Machine-learning estimates (not calculations):

ML-RPBE predicts that the (10-10) face of Ta3S4 in P63/m has an energy of hydrogen adsorption with the revised Perdew–Burke–Ernzerhof (RPBE) functional of -1.12 eV.

ML-r²SCAN gives the (11-20) face of Ti2FeCl2 in R-3m a meta-GGA (r2SCAN) adsorption energy for *H of -0.72 eV.

ML-RPBE predicts that the (010) surface of AgMg2Te3 in Immm has an energy of hydrogen adsorption with the revised Perdew–Burke–Ernzerhof (RPBE) functional of 0.30 eV.

an ML model of the study of adsorption in HSE06 (starting from r2SCAN's structures) predicts that the (0001) face of Ta3Fe4Ga in R-3m has an E_ads(F) from HSE06 of -1.38 eV.

an ML model of the study of adsorption in HSE06 (starting from r2SCAN's structures) predicts that the (001) face of ZnN in I41/amd has an E_ads(H) from HSE06 of -0.19 eV.

an ML model of the study of adsorption in HSE06 (starting from r2SCAN's structures) gives the (001) face of Mn9Zn10Ge8 in Cm an E_ads(N) from HSE06 of 0.45 eV.

an ML model of the study of adsorption in HSE06 (starting from r2SCAN's structures) gives the (010) surface of FeNi6Al5 in Cmmm an energy of adsorption of CO from the Heyd–Scuseria–Ernzerhof (HSE06) functional of -1.43 eV.

ML-r²SCAN predicts that the (100) surface of NiAuSn in F-43m has a meta-GGA (r2SCAN) adsorption energy for *S of -1.06 eV.

ML-RPBE predicts that the (11-20) face of Y2TaNbGe2 in P31m has an energy of oxygen adsorption with the revised Perdew–Burke–Ernzerhof (RPBE) functional of -2.91 eV.

ML-RPBE predicts that the (310) surface of Ni4In2Sb5 in I4cm has an energy of carbon adsorption with the revised Perdew–Burke–Ernzerhof (RPBE) functional of 3.54 eV.

ML-RPBE predicts that the (10-10) face of InHf3P2 in P63/mmc has an energy of hydrogen adsorption with the revised Perdew–Burke–Ernzerhof (RPBE) functional of -0.52 eV.

an ML model of the study of adsorption in HSE06+D4 (starting from r2SCAN's structures) predicts that the (110) face of CoNiPd6 in P4/mmm has a H adsorption energy (HSE06+D4) of -0.70 eV.

ML-RPBE gives the (101) face of PdGa3 in P42/mnm a ΔE_ads(CO) at the RPBE level of -0.36 eV.

an ML model of the study of adsorption in HSE06 (starting from r2SCAN's structures) gives the (102) surface of CaGd2ZnO5 in Pnma an E_ads(N) from HSE06 of 1.79 eV.

ML-RPBE gives the (11-21) face of HfCuGe in P-62m an energy of nitrogen adsorption with the revised Perdew–Burke–Ernzerhof (RPBE) functional of -1.58 eV.

ML-RPBE gives the (110) surface of Ge2Si2O7 in C2/m a ΔE_ads(OH) at the RPBE level of 1.34 eV.

ML-r²SCAN gives the (110) surface of MgRhCuSn in F-43m an adsorption energy of H2O calculated with the r²SCAN functional of -0.58 eV.

ML-RPBE gives the (010) surface of AgCdAlSe3 in Cm an energy of hydrogen adsorption with the revised Perdew–Burke–Ernzerhof (RPBE) functional of 1.10 eV.

ML-RPBE gives the (01-1) face of Mg7Bi11Te7Rh in P1 a ΔE_ads(CO) at the RPBE level of -1.12 eV.

ML-RPBE gives the (111) face of Pt5ZnP in P4/mmm an energy of oxygen adsorption with the revised Perdew–Burke–Ernzerhof (RPBE) functional of 0.57 eV.

ML-RPBE predicts that the (110) face of ZrPdSi2 in Pmc21 has an energy of hydrogen adsorption with the revised Perdew–Burke–Ernzerhof (RPBE) functional of -0.34 eV.

ML-RPBE gives the (201) surface of MgHf2N3 in Pnma an energy of nitrogen adsorption with the revised Perdew–Burke–Ernzerhof (RPBE) functional of 0.95 eV.

ML-RPBE predicts that the (001) face of SrFe2SbP in I4mm has an energy of nitrogen adsorption with the revised Perdew–Burke–Ernzerhof (RPBE) functional of 0.60 eV.

ML-r²SCAN predicts that the (105) face of CaNi2Ga2 in I4/mmm has a meta-GGA (r2SCAN) adsorption energy for *C of 2.63 eV.